{"compound": "triclinic ScNb2Cd2In7O10F18", "space_group": "P-1, triclinic", "method": "ML-r2SCAN+rVV10, averaged at 300 K", "mean hole mass [mₑ]": 5}
{"compound": "Ca3Li2Br8", "space_group": "C2/m", "method": "ML-r2SCAN+rVV10", "hole mass [m_e]": 3.0}
{"compound": "tetragonal CsCrP2O7", "space_group": "P4_2/mcm, tetragonal", "method": "ML-r2SCAN+U", "hole mass [m_e]": 7}
{"compound": "YAlCuTeAuS3", "space_group": "Pmmn", "method": "ML-r2SCAN+rVV10", "hole mass [m_e]": 0.7}
{"compound": "Li6Nb3CdInAg4S15", "space_group": "P-1", "method": "ML-r2SCAN", "hole mass [m_e]": 1.9}
{"compound": "NaLi6BiSe3O12", "space_group": "P-3", "method": "ML-r2SCAN", "hole mass [m_e]": 4}
{"compound": "orthorhombic BaLaAlTiO6", "space_group": "Pmmm, orthorhombic", "method": "ML-r2SCAN", "hole mass [m_e]": 1.9}
{"compound": "Mg5SeS4", "space_group": "I-4", "system": "carriers: holes", "method": "ML-HSE06 with spin-orbit coupling where it matters, averaged at 300 K, over all directions", "mean hole mass in HSE06 [mₑ]": 1.7}
{"compound": "orthorhombic MnSb4O6Cl2", "space_group": "P2_12_12_1, orthorhombic", "method": "ML-r2SCAN+U", "hole mass [m_e]": 16}
{"compound": "LaInIrS6", "space_group": "P-31c", "method": "ML-r2SCAN", "hole mass [m_e]": 2.2}
{"compound": "In7Ga6SbP14", "space_group": "R3", "method": "ML-r2SCAN", "hole mass [m_e]": 0.7}
{"compound": "hexagonal KBaP", "space_group": "P6_3/mmc, hexagonal", "method": "ML-r2SCAN+rVV10", "hole mass [m_e]": 0.5}
{"compound": "orthorhombic In3PaSn2Te6", "space_group": "Cmc2_1, orthorhombic", "method": "ML-r2SCAN+rVV10", "hole mass [m_e]": 0.6}
{"compound": "Hf3Ge2S8", "space_group": "C2/m", "method": "ML-r2SCAN", "hole mass [m_e]": 0.7}
{"compound": "monoclinic In2GaAsSe6", "space_group": "C2/c, monoclinic", "method": "ML-r2SCAN+rVV10", "hole mass [m_e]": 1.3}
{"compound": "Gd(HF)(CoF4)2F", "space_group": "P21/m", "method": "ML-r2SCAN", "hole mass [m_e]": 16}
{"compound": "Pr2MgPdO6", "space_group": "P63mc", "method": "ML-r2SCAN", "hole mass [m_e]": 3.1}
{"compound": "monoclinic Rb2BiPuN4", "space_group": "P2/m, monoclinic", "method": "ML-r2SCAN+rVV10", "hole mass [m_e]": 0.9}
{"compound": "triclinic C17H12BrNO5", "space_group": "P-1, triclinic", "method": "ML-r2SCAN+rVV10", "hole mass [m_e]": 9}
{"compound": "tetragonal K3Ti2CoBr11", "space_group": "P4_2/mnm, tetragonal", "method": "ML-r2SCAN+U", "hole mass [m_e]": 7}
{"compound": "monoclinic Li2MgV6Ge2Se13", "space_group": "P2_1, monoclinic", "method": "ML-r2SCAN", "hole mass [m_e]": 5}
{"compound": "triclinic H16C18BrN4Cl2O5", "space_group": "P-1, triclinic", "method": "ML-r2SCAN+rVV10", "hole mass [m_e]": 9}
{"compound": "rhombohedral Sr3Y4O9", "space_group": "R3, rhombohedral", "method": "ML-r2SCAN", "hole mass [m_e]": 5}
{"compound": "rhombohedral ordered Cs0.625K0.375Cl", "space_group": "R-3m, rhombohedral", "method": "ML-r2SCAN+U+rVV10", "hole mass [m_e]": 4}